Na3HgPO4 in P2, No. 3 by ML-HSEsol -> estimated band gap 2.84 eV